Estimates for ideal, clean interfaces

surrogate r²SCAN+rVV10 gives the RbLuSe2(10-14) [R-3m]/BaTiO3(210) [P4mm] interface a work of separation (WoS) of 1.43 J m⁻². surrogate r²SCAN+rVV10 predicts that the interface between Cu(111) and VSi2(11−21) (remark: this method has passed no lab check, and failed one on pairs that react) has an interfacial cleavage energy of 3.2 J m⁻². surrogate r²SCAN+rVV10 predicts that the YSi2(001) [I4_1/amd]/LaZn5(0001) [P6/mmm] interface has a work of separation (WoS) of 2.37 J m⁻². surrogate r²SCAN+rVV10 predicts that Cmcm CaAg(001) on Im-3m Li(110) has a work of separation (WoS) of 1.23 J m⁻². surrogate r²SCAN+rVV10 predicts that the NbP(001) [I4_1md]/Ag2O(100) [Pn-3m] interface (remark: this method failed a lab check: work of separation) has a work of separation (WoS) of 4.5 J m⁻². surrogate r²SCAN+rVV10 predicts that the LiTl(111) [Pm-3m]/CaSnO3(0001) [R-3] interface (remark: this method failed a lab check: work of separation) has a work of separation (WoS) of 1.22 J m⁻². surrogate r²SCAN+rVV10 predicts that I4/m Hf5Te4(100) on I4/mmm MoSi2(101) has a work of separation (WoS) of 1.44 J m⁻². surrogate r²SCAN+rVV10 predicts that the PdAs2(110) [Pa-3]/ZnTe(110) [F-43m] interface (remark: this method failed a lab check: work of separation) has a work of separation (WoS) of 0.97 J m⁻².